Machine-learning estimates, not calculations

Crystal	System	Theory	Binding energy (positive if they attract) (Mn_i(+1) + N_i(-1) → Mn_i–N_i(0)) [eV]
m-hafnium oxide	complex of a Mn interstitial defect and a N interstitial defect	surrogate HSE06	1.37